Estimates for ideal, clean interfaces

Within ML-predicted r²SCAN+rVV10, the VN(100)/ThTe(111) interface is found to have a work per unit area to separate the interface into two free surfaces of 1.9 J/m².
the BaAg$_{2}$(011)/Fe$_{3}$Al$_{2}$Si$_{3}$(001) interface was studied in ML-predicted r²SCAN+rVV10 (remark: this method failed a lab check: work of separation), where its work per unit area to separate the interface into two free surfaces equals 2 J/m².
Within ML-predicted r²SCAN+rVV10, the BaPd(010)/SrCaGe(001) interface (remark: this method failed a lab check: work of separation) is found to have a work per unit area to separate the interface into two free surfaces of 0.7 J/m².
Within ML-predicted r²SCAN+rVV10, the Cu$_{3}$Sn(001)/TiSe(10-10) interface is found to have a work per unit area to separate the interface into two free surfaces of 0.9 J/m².
Im-3m Mo(111) on P63/mcm Sc5Si3(10-10) was studied in ML-predicted r²SCAN+rVV10, where its work per unit area to separate the interface into two free surfaces equals 3.7 J/m².
the TiB$_{2}$(0001)/hexagonal NbN(10-10) interface was studied in ML-predicted r²SCAN+rVV10, where its work per unit area to separate the interface into two free surfaces equals 5.3 J/m².
Within ML-predicted r²SCAN+rVV10, the TiAlN$_{2}$(001) [rock salt (100)]/Ge(111) interface (remark: this method failed a lab check: work of separation) is found to have a work per unit area to separate the interface into two free surfaces of 2 J/m².
Cmcm BaPd(010) on I222 Ag2BaSnS4(001) was studied in ML-predicted r²SCAN+rVV10 (remark: this method failed a lab check: work of separation), where its work per unit area to separate the interface into two free surfaces equals 1.4 J/m².
Within ML-predicted r²SCAN+rVV10, the LiPb(10-11)/ScAlO$_{3}$(001) interface (remark: this method failed a lab check: work of separation) is found to have a work per unit area to separate the interface into two free surfaces of 1.1 J/m².
the Nb$_{2}$Se(100)/rhombohedral Al$_{2}$O$_{3}$(11-23) interface was studied in ML-predicted r²SCAN+rVV10 (remark: this method failed a lab check: work of separation), where its work per unit area to separate the interface into two free surfaces equals 1.4 J/m².
Within ML-predicted r²SCAN+rVV10, the Cr$_{3}$Si(111)/Ti$_{2}$GaC(0001) interface is found to have a work per unit area to separate the interface into two free surfaces of 5.1 J/m².
I4/mmm Hf3Te2(001) on P42/n Zr3Si(100) was studied in ML-predicted r²SCAN+rVV10, where its work per unit area to separate the interface into two free surfaces equals 1.4 J/m².
Within ML-predicted r²SCAN+rVV10, the SrSn(111)/Mo(100) interface is found to have a work per unit area to separate the interface into two free surfaces of 2.4 J/m².
Within ML-predicted r²SCAN+rVV10, Pm-3m Ti3AlC(111) on P-3m1 BaMg2As2(0001) (remark: this method failed a lab check: work of separation) is found to have a work per unit area to separate the interface into two free surfaces of 1.6 J/m².
I4/mcm CuAl2(101) on R-3m Ti5Al2C3(0001) was studied in ML-predicted r²SCAN+rVV10, where its work per unit area to separate the interface into two free surfaces equals 3.6 J/m².
Fm-3m NaCl(100) on I4/mmm La2O2Te(102) was studied in ML-predicted r²SCAN+rVV10, where its work per unit area to separate the interface into two free surfaces equals 0.6 J/m².